Crystal & Space group & System & Method & Remark & (-/0) level relative to the valence band maximum [eV] \\
\hline
Cu2Al2Se3S & C2 & Ir on S's site & ML-DFT-HSE06 & further charges may be stable & 1.23 \\
Al3 As2 Li1 Te2 & No. 115 & Sn(As) center & ML-DFT-HSE06 & further charges may be stable & 0.83 \\
KSrI2F & P4/nmm & interstitial H & ML-DD-RSH-CAM & further charges may be stable & 3.80 \\
BiGaTeO6 & P312 & Sb on Te's site & ML-DFT-HSE06 & further charges may be stable & 0.00 \\
Fe2 O7 Si2 & No. 227 & Fe(Si) center & ML-r²SCAN with HSE06 band edges & further charges may be stable & 1.56 \\
ferroelectric orthorhombic HfO2 & - & Al(Hf) center & ML-DFT-HSE06 & further charges may be stable & 0.91 \\
Hf2NbO6 & P21/c & O vacancy & ML-r²SCAN with HSE06 band edges & further charges may be stable & 1.59 \\
Cs2 O4 Pb1 Zn1 & No. 7 & Vac(O) center & ML-DFT-r2SCAN & further charges may be stable & 2.50 \\
O8 Sr6 Ti1 & No. 225 & O(i) center & ML-DFT-HSE06 & further charges may be stable & 2.60 \\
O7 Si2 Y2 & No. 12 & Mg(Y) center & ML-DD-RSH-CAM & further charges may be stable & 2.47 \\
GaB2N3 & Cc & N on Ga's site & ML-DFT-HSE06 & further charges may be stable & 2.77 \\
Be1 N2 Si1 & No. 61 & Si(i) center & ML-DD-RSH-CAM & further charges may be stable & 5.29 \\
wurtzite-stannite Cu2ZnSnS4 & - & S(i) center & ML-DFT-HSE06 & further charges may be stable & 1.20 \\
Cu2 O4 W1 & No. 2 & Sb(W) center & ML-DFT-HSE06 & further charges may be stable & 0.68 \\
HgBe3S4 & R3m & Hg on S's site & ML-r²SCAN with HSE06 band edges & further charges may be stable & 2.10 \\
B1 Br1 O3 Pb2 & No. 150 & N(O) center & ML-DD-RSH-CAM & further charges may be stable & 2.26 \\